{"formula": "Zr₃Co₂CuAl₃", "sg": "No. 189", "xc": "ML-r2SCAN", "real permittivity ε′ at 633 nm": 3}